Formula & Symmetry & Case & Method & Remark & Result \\
\hline
Sr$_{5}$ThAl$_{6}$Cu$_{4}$Sn & Pm & - & ML-r²SCAN+rVV10 & - & bulk modulus 49.8 GPa \\
Rb$_{2}$PbMgF$_{6}$ & Fm$\bar{3}$m & - & ML-r²SCAN & without LO-TO splitting & top optical phonon 468 cm-1 \\
K$_{3}$Si$_{7}$Tc$_{4}$H$_{7}$Ru & P3m1 & Se at the H position & ML-DD-RSH-CAM & further charges may be stable & transition level above valence band (+1/0) 1.01 eV \\
Ga$_{4}$SiO$_{8}$ & C2/m & - & ML-r²SCANh & - & electronic permittivity 3.38 \\
HoAgSn & P6$_{3}$mc & - & ML-r²SCAN & - & phonon-limited resistivity at 300 K 28.3 μΩ cm \\
bilayer Cu3Se2O6Cl2 & - & - & ML-r²SCAN+rVV10 & this method failed a lab check & work of separation 0.270 J/m² \\
CuAu3Te2 & R-3m & at 300 K & ML-r²SCAN & - & isotopically pure lattice thermal conductivity 0.79 W/(m K) \\
TiPdSn (111) surface & F$\bar{4}$3m & - & ML-r²SCAN & - & surface energy 1.60 J/m2 \\
Pt (100)/MgB$_{7}$ (001) stack & - & - & ML-r²SCAN+rVV10 & this method failed a lab check & work of separation 4.42 J/m² \\
amorphous Al55La25Si20 oxide & - & - & ML-r²SCAN & a learned potential made the glass & static dielectric constant 11.4 \\
Pt (111)–RuSi (110) interface & - & - & ML-r²SCAN+rVV10 & this method failed a lab check & work of separation 4.24 J/m² \\
NiB/Si (111) stack, with segregated Ir & - & - & ML-r²SCAN & - & interface energy 0.03 J/m² \\
a-Hf$_{0.73}$Zr$_{0.21}$Sr$_{0.06}$O$_{x}$ & - & - & ML-r²SCAN+rVV10 & a learned potential made the glass & density 8.32 g/cm³ \\
OH$_{3}$As$_{5}$ & P2$_{1}$2$_{1}$2$_{1}$ & - & ML-r²SCAN+rVV10 & - & mean electron mass 0.86 m_e \\
Ni$_{2}$PTe$_{2}$ (2L) & - & - & ML-r²SCAN+rVV10 & this method failed a lab check & work of separation 0.361 J/m² \\
LiPSi$_{3}$Te$_{5}$ & Cm & neutral Te monovacancy, Te-rich & ML-r²SCAN & - & defect formation energy 1.08 eV \\